Properties predicted by machine learning for real and hypothetical materials.

With ML-HSE06 on a learned potential's paths, we obtain for migration of the O vacancy in BaSbO3 (R-3) (ion charge: 3, path: the easiest) a migration energy of 0.65 eV.
Calculations on non-crystalline Se87Sn5Ga5Te3 with ML-r2SCAN+rVV10 (remark: a learned potential made the glass) yield a material density of 4.44 g/cm3.
Calculations on Ca4TiO5 (P1) with ML-r2SCAN+U yield a rigidity modulus of 77 GPa.
With ML-r2SCAN+rVV10, we obtain for non-crystalline SiO2-doped SnO2 (18 mol% SiO2) (remark: a learned potential made the glass) an E-modulus of 110 GPa.